Machine-learning estimates, not calculations

surrogate DFT-r2SCAN predicts that copper interstitial migration in scandium oxide in Ia-3 (bixbyite, charge state 0) has a migration barrier of 0.76 eV.
ML-DFT-r2SCAN predicts that iron interstitial migration in beryllium oxide in P6_3mc (wurtzite, charge state +3) has a migration barrier of 1.55 eV.
ML-estimated DFT-r2SCAN predicts that lanthanum interstitial migration in boron nitride in P6_3/mmc (hexagonal, charge state +1) has a migration barrier of 0.39 eV.
ML-predicted DFT-HSE06 gives bromine interstitial migration in cuprous oxide in Pn-3m (cuprite, charge state -1) a migration barrier of 0.29 eV.
estimated DFT-r2SCAN gives Cu migration by the vacancy mechanism in ZnTe in F-43m (zinc-blende, on Zn's site, paired with a vacancy of Zn, charge -1) a migration barrier of 1.39 eV.
ML-DFT-HSE06 gives arsenic interstitial migration in YAG in Ia-3d (garnet, charge state +1) a migration barrier of 0.95 eV.
surrogate DFT-r2SCAN gives S migration by the vacancy mechanism in ZrO2 in P42/nmc (tetragonal, on O's site, paired with a vacancy of O, charge -2) a migration barrier of 3.11 eV.
ML-DFT-r2SCAN predicts that vacancy-mediated zirconium diffusion on the gallium sublattice in gallium nitride in P6_3mc (wurtzite, charge state -2) has a migration barrier of 2.35 eV.
ML-DFT-r2SCAN predicts that vacancy-mediated ruthenium diffusion on the nitrogen sublattice in titanium nitride in Fm-3m (rock-salt) has a migration barrier of 3.9 eV.
surrogate DFT-r2SCAN predicts that Cu migration by the vacancy mechanism in Al2O3 in C2/m (θ-phase, on Al's site, paired with a vacancy of Al, charge -4) has a migration barrier of 2.24 eV.
ML-DFT-r2SCAN gives tellurium interstitial migration in lanthanum oxide in P-3m1 (hexagonal, charge state +2) a migration barrier of 1.09 eV.
ML-predicted DFT-r2SCAN gives arsenic interstitial migration in carbon in Fd-3m (diamond-cubic, charge state -1) a migration barrier of 4.99 eV.
ML-predicted DFT-r2SCAN gives fluorine interstitial migration in titanium dioxide in I4_1/amd (anatase, charge state +1) a migration barrier of 1.64 eV.
ML-DFT-r2SCAN gives vacancy-mediated phosphorus diffusion on the arsenic sublattice in aluminum arsenide in F-43m (zinc-blende, charge state +1) a migration barrier of 2.52 eV.
estimated DFT-r2SCAN predicts that vacancy-mediated carbon diffusion on the tellurium sublattice in cadmium telluride in F-43m (zinc-blende, charge state -2) has a migration barrier of 1.89 eV.
ML-DFT-r2SCAN predicts that manganese interstitial migration in gallium oxide in C2/m (β-phase, charge state +1) has a migration barrier of 0.34 eV.
ML-DFT-HSE06 predicts that tin interstitial migration in zinc sulfide in F-43m (zinc-blende, charge state +4) has a migration barrier of 1.84 eV.
ML-predicted DFT-HSE06 gives Sb migration by the interstitial mechanism in ZnSe in F-43m (zinc-blende, charge +1) a migration barrier of 0.63 eV.
ML-DFT-r2SCAN predicts that vacancy-mediated selenium diffusion on the molybdenum sublattice in molybdenum in Im-3m (bcc) has a migration barrier of 1.62 eV.
surrogate DFT-r2SCAN predicts that iodine interstitial migration in silicon nitride in P6_3/m (β-phase, charge state +1) has a migration barrier of 0.21 eV.
ML-DFT-r2SCAN gives nitrogen interstitial migration in silicon carbide in P6_3mc (4H, charge state +2) a migration barrier of 2.17 eV.
estimated DFT-r2SCAN gives vacancy-mediated nickel diffusion on the calcium sublattice in calcium fluoride in Fm-3m (fluorite-type, charge state 0) a migration barrier of 2.21 eV.
ML-estimated DFT-HSE06 predicts that C migration by the vacancy mechanism in InP in F-43m (zinc-blende, on P's site, paired with a vacancy of P, charge +2) has a migration barrier of 2.26 eV.
ML-DFT-r2SCAN gives vacancy-mediated lithium diffusion on the indium sublattice in indium oxide in Ia-3 (bixbyite, charge state -5) a migration barrier of 1.62 eV.